| Crystal | Symmetry | System | Functional | Remark | Result |
|---|---|---|---|---|---|
| Zn(AsF<sub>6</sub>)F | Imma | Zn vacancy migration, ion charge: 2, path: the easiest | ML-HSE06 on a learned potential's paths | - | diffusion barrier 1.1 eV |
| Si<sub>27.1</sub>La<sub>4.9</sub>Mg<sub>3.2</sub>O<sub>64.8</sub> glass | - | - | ML-DFT (r2SCAN) | a learned potential made the glass | predicted E<sub>g</sub> (with band tails) 4.4 eV |
| TaHf | Pm-3m | (210) face | ML-DFT (r2SCAN) | - | work function φ 3.8 eV |
| ScSn<sub>2</sub>/GaN (000-1) Schottky junction | - | - | ML-DFT (r2SCAN) | - | specific interface energy γ<sub>i</sub> 0.4 J/m^2 |